Surrogate-model predictions

When a nearest-neighbor pair of Hf at a La site and a C_O substitution in hexagonal La2O3 is calculated with estimated HSE06, the Fermi-level-dependent binding energy at the conduction band's bottom is 0.38 eV.

When interstitial Cu next to interstitial F in wurtzite GaN is calculated with estimated HSE06, the pair binding energy at total charge +1 is 1.19 eV.

When the -2 state of the C_In–V_In complex in zinc-blende InP is calculated with surrogate r2SCAN, the migration barrier is 3.09 eV.

When a complex of substitutional beryllium on the aluminum sublattice and a chromium interstitial in zinc-blende AlAs is calculated with surrogate HSE06, the binding energy (Fermi level at mid-gap) is 0.69 eV.

We ran ML-estimated HSE06 on Ta substituting for Ca next to an empty F lattice site in α-CaF2 and found that its fixed-charge binding energy for Ta_Ca(-1) + v_F(0) → Ta_Ca–v_F(-1) is 1.33 eV.

When the +2 state of interstitial Pt in bulk hexagonal BN is calculated with ML-r2SCAN, the kinetic barrier to long-range diffusion is 0.64 eV.

When Ag on Ge's site next to interstitial N in quartz-type GeO2 is calculated with estimated HSE06, the stabilization energy of the pair in Ag_Ge(-1) + N_i(0) → Ag_Ge–N_i(-1) is 3.08 eV.

When the Nb-on-In substitution directly beside Nb at a site normally held by In in InGaZnO4 (P2/m) (an ordered alloy) is calculated with ML-HSE06, the energy lowering upon pairing, Nb_In(+2) + Nb_In(+2) → Nb_In–Nb_In(+4) is -0.81 eV.

When a complex of bromine replacing an arsenic atom and interstitial lithium in zinc-blende GaAs (F-43m) is calculated with estimated HSE06, the pair binding energy for a Fermi level at the conduction band's bottom is 0.2 eV.

When one As atom in place of a host Si atom directly beside a vacant Si site in β-Si3N4 is calculated with ML-predicted HSE06 (remark: shallow levels aren't counted), the distance of the -2/-3 level below the conduction band is 3.02 eV.

When a complex of a gallium-on-aluminum substitution and interstitial vanadium in wurtzite AlN is calculated with estimated HSE06, the pairing energy (Ga_Al× + vanadiumᵢ′ -> (Ga_Al–vanadiumᵢ)′, energy cost of separating the pair) is 0.42 eV.

We ran surrogate HSE06 on a nearest-neighbor pair of platinum at a silicon site and carbon at a silicon site in 4H-SiC and found that its reaction energy gain for C_Si(0) + Pt_Si(-2) → C_Si–Pt_Si(-2) is 0.2 eV.